Estimates from a network trained on simulations (not calculations):

crystal	space group	theory	remark	result
Y2NiIn10	I4/mmm	ML-DFT-r2SCAN	-	rms band velocity at the Fermi level 6.8 ×10⁵ m/s
Ba2Co2OS2F2	No. 139	ML-DFT-r2SCAN	-	universal elastic anisotropy (A_U) 0.3
bismuth magnesium titanium oxide (Bi2MgTiO6)	No. 14	ML-r²SCAN shifted to the HSE06 gap	-	maximum theoretical PV efficiency for a 0.5-micrometer-thick absorber (direct absorption only) 0 %
K2Si4BiP2	Fmmm	ML-r²SCAN+rVV10	-	estimated smallest direct gap including spin–orbit coupling (SOC) 0.5 eV
face-centered cubic Pt(110)/rhombohedral Sr2NI(0001)	-	ML-r²SCAN+rVV10 with HSE06 band edges	this method failed a lab check	hole injection barrier 1.4 eV
lutetium aluminum oxide (Lu4Al2O9)	No. 1	ML-DFT-r2SCAN	-	magnetization M 0.00 μ_B/atom
TiV2Ni2Rh6Se5	No. 123	ML-DFT-r2SCAN	-	elastic stiffness C66 67 GPa
scandium cobalt nitride (Sc3CoN)	No. 167	ML-DFT-r2SCAN	-	solar absorptance of an opaque sample 53 %